Estimated by a model fitted to DFT

Calculations on W on Ga's site next to interstitial C in zinc-blende GaAs (space group F-43m) with surrogate HSE06 hybrid DFT yield a binding energy (W_{Ga}• + Cᵢ× → (W_{Ga}–Cᵢ)•, positive if bound) of 1.01 eV. With surrogate HSE06 hybrid DFT, we obtain for interstitial Co paired with a Be atom occupying a Ga lattice site in GaN a binding energy (Be_{Ga}′ + Coᵢ•• → (Be_{Ga}–Coᵢ)•, positive if bound) of 1.86 eV.